Crystal & Space group & Case & Functional & Formation energy [eV] \\
\hline
Li3SnSb3Te7 & R3 & neutral tin-site vacancy (VSn), Sn-rich & ML-r²SCAN & 1.0 \\